# Properties predicted by machine learning for materials that may not exist (not calculations)

At the ML-r2SCAN+rVV10 level, non-crystalline magnesium aluminum zinc oxide (Mg0.59Al0.28Zn0.13O1.14) (remark: a learned potential made the glass) shows a formation energy of -2.8 eV/atom.